Crystal & Space group & Case & Method & Remark & Result \\
\hline
Cu(001) on TiO2(101) (anatase structure) & - & - & ML-r²SCAN+rVV10 with HSE06 band edges & - & n-SBH 0.13 eV \\
NaCr2O4 & F-43m & - & ML-DFT-r2SCAN & - & E$_{f}$ -2.20 eV per atom \\
a-Ga$_{0.7}$Al$_{0.3}$O$_{0.91}$N$_{0.39}$ on top of InSb & - & - & ML-r²SCAN with hybrid band edges & a learned potential made the glass; this method failed a lab check & conduction band offset (Ga$_{0.7}$Al$_{0.3}$O$_{0.91}$N$_{0.39}$ relative to InSb) 1.51 eV \\
Cr$_{2}$Be$_{7}$ZnAl$_{2}$ & R$\bar{3}$m, rhombohedral & - & ML-DFT-r2SCAN & - & modulus of elasticity in shear 114 GPa \\
Lu$_{3}$NiGa$_{5}$ & P$\bar{6}$2m, hexagonal & (11$\bar{2}$1) slab & ML-DFT-r2SCAN & - & workfunction 3.99 eV \\
BaSr$_{2}$MgSi$_{2}$O$_{8}$ & P$\bar{3}$m1, trigonal & Co on the Mg site & ML-r²SCAN with HSE06 band edges & further charges may be stable & charge-state transition level (0/−) referenced to the VBM 4.85 eV \\
TlW$_{2}$O$_{6}$ & Cmmm, orthorhombic & - & ML-DFT-HSE06 & - & E$_{f}$ -1.86 eV per atom \\
KTlHgSnTe$_{4}$ & P$\bar{1}$, triclinic & - & ML-r²SCAN+rVV10 & - & compression modulus 18.2 GPa \\
YMo6Se8 & R-3 & (0001) surface & ML-DFT-r2SCAN & - & workfunction 4.39 eV \\
TiAlN$_{2}$(001) (P4/mmm) [rock salt (100)]/HfO$_{2}$(100) (P4$_{2}$/nmc) interface & - & - & ML-r²SCAN+rVV10 with HSE06 band edges & this method failed a lab check & n-SBH 1.27 eV \\
a-ZrO$_{2}$/crystalline TcZrN$_{2}$ interface, with 4.5 O/nm² at the interface & - & - & ML-DFT-r2SCAN & a learned potential made the glass & unrelaxed work of separation 4.74 J/m^2 \\
NaPbInF$_{6}$ & P4$_{2}$nm, tetragonal & - & ML-DFT-r2SCAN & - & m$_{h}$ 2.76 m₀ \\
MgSrRh$_{2}$ & P4/mmm, tetragonal & - & ML-r²SCAN, quasi-harmonic to first order & - & average linear CTE at 300 K (r2SCAN) 13.7 ×10⁻⁶ K⁻¹ \\
AgPb2Ni2V3O12 & P-1 & - & ML-DFT-r2SCAN & - & lattice contribution to the thermal conductivity at 300 K (directional average, single isotope per element, r2SCAN + BTE) 1.38 W/(m K) \\
ZrCuGa & P6$_{3}$/mmc, hexagonal & - & ML-DFT-r2SCAN & - & modulus of elasticity in shear 76 GPa \\
C$_{8}$H$_{12}$CaN$_{2}$O$_{8}$ & P2$_{1}$/c, monoclinic & - & ML-r²SCAN+rVV10 & - & m$_{h}$ 8.8 m₀ \\